Estimates for ideal, clean interfaces

Compound  Method  Remark  Result
monoclinic Pd5B2(100) with an orthorhombic zirconium monosilicide (001) overlayer  surrogate r2SCAN+rVV10  -  interface separation energy 3.5 J/m^2
I-42d CuBSe2(101) on Fd-3m Ge(110)  surrogate r2SCAN+rVV10  -  interface separation energy 1.15 J/m^2
P63/mmc Ta2GaC(0001) on P4/mmm NbIr(101)  surrogate r2SCAN+rVV10  -  interface separation energy 5.18 J/m^2
rhombohedral RbTmS2(10-14) with a bcc sodium(110) overlayer  surrogate r2SCAN+rVV10  this method failed a lab check: work of separation  interface separation energy 0.69 J/m^2
R-3c AlF3(01-12) on Fm-3m SrCl2(110)  surrogate r2SCAN+rVV10  -  interface separation energy 0.68 J/m^2
tetragonal AlGaAs2(100) [zincblende (110)] with a cubic cadmium telluride (110) overlayer  surrogate r2SCAN+rVV10  -  interface separation energy 0.55 J/m^2
rhombohedral Ba2PCl(0001) with a hexagonal rhenium(0001) overlayer  surrogate r2SCAN+rVV10  this method failed a lab check: work of separation  interface separation energy 0.69 J/m^2
Cu3Au(111) on NbB(111) (CrB structure)  surrogate r2SCAN+rVV10  this method has passed no lab check, and failed one on pairs that react  work of interfacial separation per unit area 3.34 J/m^2
tetragonal yttrium disilicide (001) with a bcc radium(100) overlayer  surrogate r2SCAN+rVV10  -  interface separation energy 1.42 J/m^2
Ga(010) on GaPO4(01−12) (berlinite structure)  surrogate r2SCAN+rVV10  this method failed a lab check: a work of adhesion's change between two substrates  work of interfacial separation per unit area 1.08 J/m^2
hexagonal niobium gallium carbide (0001) with an orthorhombic Cu3Sn(021) overlayer  surrogate r2SCAN+rVV10  -  interface separation energy 3.77 J/m^2
trigonal MgBe2N2(10-11) with a tetragonal dititanium nitride (111) overlayer  surrogate r2SCAN+rVV10  this method failed a lab check: work of separation  interface separation energy 2.8 J/m^2
cubic aluminum arsenide (110) with an orthorhombic Ru2Si(100) overlayer  surrogate r2SCAN+rVV10  this method failed a lab check: work of separation  interface separation energy 2.88 J/m^2
hexagonal molybdenum ditelluride (0001) with a monoclinic Pt6Si5(001) overlayer  surrogate r2SCAN+rVV10  this method failed a lab check: work of separation  interface separation energy 1.25 J/m^2
B2 TiRe(100) with a cubic LaMg2(100) overlayer  surrogate r2SCAN+rVV10  -  interface separation energy 3.58 J/m^2
orthorhombic barium carbonate (001) with a trigonal magnesium iodide (0001) overlayer  surrogate r2SCAN+rVV10  -  interface separation energy 0.21 J/m^2
trigonal tellurium(10-10) with a tetragonal xenon difluoride (101) overlayer  surrogate r2SCAN+rVV10  -  interface separation energy 0.2 J/m^2
F-43m CdS(110) on I4/m Ba2CaWO6(001)  surrogate r2SCAN+rVV10  -  interface separation energy 0.9 J/m^2
P63/mmc TlInS2(0001) on I4/m Ga2Te5(100)  surrogate r2SCAN+rVV10  -  interface separation energy 0.22 J/m^2
tetragonal CuBSe2(110) with a tetragonal Hf5Te4(110) overlayer  surrogate r2SCAN+rVV10  this method failed a lab check: work of separation  interface separation energy 0.73 J/m^2
monoclinic magnesium tungstate (110) with a cubic ZrMo2(100) overlayer  surrogate r2SCAN+rVV10  this method failed a lab check: work of separation  interface separation energy 2.05 J/m^2
Fm-3m Pt(100) on Pm-3m TaIr3(111)  surrogate r2SCAN+rVV10  -  interface separation energy 5.05 J/m^2
hexagonal technetium(0001) with a rhombohedral bismuth(0001) overlayer  surrogate r2SCAN+rVV10  -  interface separation energy 1.45 J/m^2
P63mc MoN(11-20) on Pm-3m PrB6(111)  surrogate r2SCAN+rVV10  -  interface separation energy 2.76 J/m^2